# Estimates from a network trained on simulations for real and hypothetical materials

Formula	Theory	Density [g/cm³]
a-AsSbTeSe (atomic ratio As:Sb:Te:Se = 12:14:40:34)	an ML model of a learned potential	5.28
a-Sc$_{18.5}$Al$_{8.9}$Ta$_{5.2}$Si$_{4.4}$O$_{63}$	an ML model of a learned potential	4.23
amorphous As59Al41 oxide	an ML model of a learned potential	3.26
a-Sr$_{19}$Si$_{16.6}$Y$_{4.9}$O$_{59.5}$	an ML model of a learned potential	3.84
a-GeSbSeS (atomic ratio Ge:Sb:Se:S = 29:28:15:28)	an ML model of a learned potential	4.51
amorphous Si78Ta22 oxynitride with 14% N	an ML model of a learned potential	3.48
a-Si–Ta–O–N (29.9 at.% Si, 5.7 at.% Ta, 45.1 at.% O and 19.3 at.% N)	an ML model of a learned potential	3.46
a-Mg$_{20}$Si$_{10}$Ta$_{5.2}$Y$_{4.8}$O$_{60.1}$	an ML model of a learned potential	4.14
a-SiAsSe (atomic ratio Si:As:Se = 13:36:51)	an ML model of a learned potential	3.78
a-AsSbTe (atomic ratio As:Sb:Te = 25:64:11)	an ML model of a learned potential	5.87
amorphous Ta43Si34Al23 oxide	an ML model of a learned potential	4.44
amorphous As91Mg9 oxide	an ML model of a learned potential	3.49